Estimated by a model fitted to DFT

Within estimated HSE06, Na in place of one Hf atom paired with an extra, interstitial N atom in monoclinic HfO2 (remark: shallow levels aren't counted) is found to have a transition level above valence band (0/-1) of 1.87 eV.
Within ML-HSE06, interstitial C and interstitial Mn on neighbouring sites in θ-Al2O3 is found to have a Fermi-level-dependent binding energy at the conduction band's bottom of 0.79 eV.
Within surrogate HSE06, a nearest-neighbor pair of a silicon interstitial and a Na_i interstitial in silicon is found to have a binding energy of the complex formed via Na_i(+1) + Si_i(-1) + e⁻ → Na_i–Si_i(-1) of 1.23 eV.
The nearest-neighbour configuration of a single Sr atom replacing Si and interstitial Fe in 4H-SiC was studied in surrogate HSE06 (remark: shallow levels aren't counted), where its (0/-1) level measured from the valence band maximum equals 1.77 eV.
Ca on Hf's site next to Si on Hf's site in HfZrO4 (space group Pc) (an ordered alloy) was studied in ML-estimated HSE06, where its fixed-charge binding energy (q = -4) equals -0.25 eV.
The nearest-neighbour configuration of Fe at an interstitial site and the Be interstitial in In0.5Ga0.5As, with In and Ga in alternate (001) planes (the real alloy is mostly random) was studied in ML-predicted HSE06, where its pair binding energy (Be_i(+2) + Fe_i(0) → Be_i–Fe_i(+2)) equals 0.16 eV.
Within ML-predicted r2SCAN, interstitial Ag [0] in ZrO2 (tetragonal) is found to have a kinetic barrier to long-range diffusion of 1.29 eV.
Y substituting for B immediately neighbouring one In atom in place of a host B atom in cubic BN was studied in estimated HSE06 (remark: shallow levels aren't counted), where its energy of the +2/+1 transition above the valence band top equals 0.18 eV.
F on O's site next to interstitial C in litharge-type SnO was studied in ML-HSE06, where its energy lowering upon pairing, F_O(+1) + C_i(+2) → F_O–C_i(+3) equals -0.29 eV.
Within estimated HSE06, a complex of indium at a gallium site and zinc at a gallium site in β-Ga2O3 is found to have a binding energy (attraction positive) for In_Ga(0) + Zn_Ga(+1) → In_Ga–Zn_Ga(+1) of 0.01 eV.
A complex of Fe substituting for Mg and substitutional N on the O site at nearest-neighbour separation in rock-salt MgO was studied in ML-estimated HSE06 (remark: shallow levels aren't counted), where its +3/+2 level relative to the VBM equals 0.07 eV.
Within estimated HSE06, a complex of Fe at a site normally held by Ga and a single Mn atom replacing Ga at nearest-neighbour separation in α-GaN (remark: shallow levels aren't counted) is found to have a +1/0 level relative to the VBM of 0.92 eV.
A F_O substitution next to interstitial Cu in HfSiO4 (space group I41/amd) was studied in surrogate HSE06 (remark: shallow levels aren't counted), where its +2/0 charge-state transition energy above the VBM equals 4.46 eV.
Al at a site normally held by Ti adjacent to a single Zr atom replacing Ti in anatase TiO2 (space group I41/amd) was studied in estimated HSE06, where its energy lowering upon pairing, Al_Ti(+1) + Zr_Ti(0) → Al_Ti–Zr_Ti(+1) equals 0.12 eV.
Within ML-estimated HSE06, Na occupying one Ga site in the first coordination shell of In at a site normally held by Ga in zinc-blende GaAs is found to have a pair binding energy for a Fermi level at mid-gap of -0.05 eV.
The +3 state of Nb in interstitial configuration in wurtzite ZnO was studied in ML-predicted r2SCAN, where its long-range migration barrier equals 1.16 eV.
Mg occupying one Y site in the first coordination shell of a single Al atom replacing Y in cubic Y2O3 (space group Ia-3) was studied in ML-HSE06, where its binding energy at E_F = the conduction band's bottom equals -0.03 eV.
Within surrogate HSE06, Be on Si's site next to Lu on Si's site in quartz (SiO2) (space group P3221) (remark: shallow levels aren't counted) is found to have a -2/-3 thermodynamic level (from VBM) of 4.98 eV.
Within ML-HSE06, a nearest-neighbor pair of a lanthanum vacancy and sodium on the aluminum site in rhombohedral LaAlO3 is found to have a binding energy (attraction positive) for Na_Al(0) + v_La(-2) → Na_Al–v_La(-2) of 1.47 eV.